Estimated by a model fitted to DFT

{"compound": "4H-SiC", "system": "1NN complex of the Cr interstitial with the Au-on-C substitution", "method": "ML-estimated HSE06", "remark": "shallow levels aren't counted", "+2/+1 ionization level above the VBM [eV]": 0.46}
{"compound": "HfZrO4", "space_group": "Pc", "system": "single Sr atom replacing Hf directly beside an interstitial Fe atom, an ordered alloy", "method": "surrogate HSE06", "remark": "shallow levels aren't counted", "-1/-2 charge-state transition energy above the VBM [eV]": 3.99}